Machine-learning estimates for possibly hypothetical materials

Task: estimate the ML-GGA-PBEsol result for orthorhombic Y₂CuGe₆ (Amm2).
Answer: predicted energy gap 0.00 eV